Q: What does ML-DFT (r2SCAN) give for Y3Ge6N11 [P4bm]?
A: The average phonon frequency ⟨ω⟩ is 415 1/cm.

Task: estimate the ML-DFT (r2SCAN) result for Ti3Al6Ge [Cmmm].
Answer: average phonon frequency ⟨ω⟩ 249 1/cm

Q: What does ML-DFT (r2SCAN) give for Ru2ZrGa [Fm-3m]?
A: The average phonon frequency ⟨ω⟩ is 166 1/cm.

Task: estimate the ML-DFT (r2SCAN) result for Li5ReO6 [C2/m].
Answer: average phonon frequency ⟨ω⟩ 397 1/cm

Task: estimate the ML-DFT (r2SCAN) result for SiB4O7 [Pmn21].
Answer: average phonon frequency ⟨ω⟩ 678 1/cm

Q: What does ML-r2SCAN+rVV10 give for Ag2Te2Se [C2/m]?
A: The average phonon frequency ⟨ω⟩ is 91 1/cm.

Task: estimate the ML-DFT (r2SCAN) result for Li6MgF12 [Pmmn].
Answer: average phonon frequency ⟨ω⟩ 293 1/cm

Q: What does ML-DFT (r2SCAN) give for TiCoBi [F-43m]?
A: The average phonon frequency ⟨ω⟩ is 182 1/cm.